Estimated by a model fitted to DFT

magnesium (0001)/Ti-terminated lead titanate (100) (tetragonal perovskite structure) stack
functional: ML-r2SCAN+rVV10
remark: this method failed a lab check: a work of adhesion's change between two substrates
work of separation: 1.35 J/m²

magnesium (0001)/Zr-terminated zirconium tin carbide (0001) (211 MAX structure) stack
functional: ML-r2SCAN+rVV10
remark: this method has passed no lab check, and failed one on pairs that react
work of separation: 2.4 J/m²

Fm-3m KI(110) on Fm-3m AgBr(110)
functional: ML-r2SCAN+rVV10
work of separation: 0.47 J/m²

platinum (111)/titanium monoboride (210) (FeB structure) stack
functional: ML-r2SCAN+rVV10
remark: this method has passed no lab check, and failed one on pairs that react
work of separation: 5.37 J/m²

Ag2GeS3 (100) [Cmc2_1]/hafnium oxide (111) [Fm-3m] interface
functional: ML-r2SCAN+rVV10
work of separation: 0.36 J/m²

Fm-3m K2PdCl6(111) on Pnma YCuS2(001)
functional: ML-r2SCAN+rVV10
work of separation: 0.31 J/m²

gold (001)/hafnium nitride (110) (rock salt structure) stack
functional: ML-r2SCAN+rVV10
remark: this method has passed no lab check, and failed one on pairs that react
work of separation: 3.05 J/m²

CaSnF6 (01-12) [R-3]/cadmium selenide (110) [F-43m] interface
functional: ML-r2SCAN+rVV10
work of separation: 0.46 J/m²

Ir3Si4 (100) [Pnma]/AlInN2 (100) [Pmc2_1] [wurtzite (11-20)] interface
functional: ML-r2SCAN+rVV10
remark: this method failed a lab check: work of separation
work of separation: 2.92 J/m²

CoGa (110) [Pm-3m]/PtSn (10-11) [P6_3/mmc] interface
functional: ML-r2SCAN+rVV10
work of separation: 2.4 J/m²

Ti3O (0001) [P-31c]/Ru2B3 (10-11) [P6_3/mmc] interface
functional: ML-r2SCAN+rVV10
work of separation: 5.86 J/m²

niobium digermanide (10-10) [P6_222]/pentamolybdenum trisilicide (110) [I4/mcm] interface
functional: ML-r2SCAN+rVV10
work of separation: 3.44 J/m²